A fitted model's guesses for possibly hypothetical materials (not simulated directly)

Mn4GeS8 in No. 22 by ML-r2SCAN → bulk modulus 35.9 GPa
YAuSn in No. 62, point defect V_Au[0], Au-rich by ML-r2SCAN → formation energy 1.54 eV
La4Mn3Al3Ir2 in P4/nmm by ML-r2SCAN → ωp 1.72 eV
BaLu2Se4 in Pnma by ML-r2SCAN → electronic contribution to the dielectric constant 6.26
FeScIn2O6 in No. 146 by ML-HSE06 → electronic contribution to the dielectric constant 4.47
TlAgTe2 in P4/nmm, (110) surface by ML-r2SCAN → γ_surf 0.20 J/m²
amorphous Be2Y2O5 on 4H-SiC by ML-r²SCAN with hybrid band edges (remark: a learned potential made the glass; this method failed a lab check) → conduction-edge offset (Be2Y2O5 minus 4H-SiC) 0.83 eV
strontium titanate/yttrium indium oxide heterojunction, coherently strained to (001)-oriented Ba0.5Ca0.5SnO3 by an ML model of a dielectric-dependent hybrid + spin-orbit coupling (remark: this method failed a lab check) → hole barrier from SrTiO3 into YInO3 0.30 eV
indium phosphide (100) (F-43m) covered by zinc chromite (100) (Fd-3m) by ML-r²SCAN+rVV10 with HSE06 band edges → hole barrier from ZnCr2O4 into InP -1.30 eV
melt-quenched amorphous Si-La-Nb-O-N (cation ratio Si:La:Nb = 77:13:10, N/(N+O) = 0.62) by ML-r²SCAN+rVV10 (remark: a learned potential made the glass) → elastic modulus 149 GPa
elemental iron in No. 223, Si at infinite dilution by ML-r2SCAN → dissolution energy from the elemental solute -0.96 eV
Sr2ZrTiO6 in No. 225, point defect Ti_Zr by ML-r²SCAN with HSE06 band edges (remark: further charges may be stable) → (-/0) acceptor level above the valence band 3.88 eV
YInRh2O6 in No. 26, (100) facet, from the bulk band edges by ML-r2SCAN → ionization potential (IP) 4.45 eV
Al2AsSe in P4/mmm, (110) surface by ML-r2SCAN → work function φ 4.03 eV
Ra5Sn2Sb6 in No. 55, radium vacancy migration, ion charge: 2, path: the easiest by ML-HSE06 on a learned potential's paths → Em 0.77 eV
Sr0.5Pb0.5Sn0.75Ti0.25O3/lead metastannate heterojunction, coherently strained to (001)-oriented Sr0.5Ca0.5ZrO3 by an ML model of a dielectric-dependent hybrid + spin-orbit coupling (remark: this method failed a lab check) → hole barrier from Sr0.5Pb0.5Sn0.75Ti0.25O3 into PbSnO3 0.04 eV